Slide 4: B6BrNa3O10 at a glance
ML-estimated band-gap energy: 6.9 eV